Surrogate-model predictions

Au(111) on top of Ti$_{5}$Si$_{3}$(10$\bar{1}$0) by surrogate r2SCAN+rVV10 (remark: this method has passed no lab check, and failed one on pairs that react) → work of separation 2.97 J/m²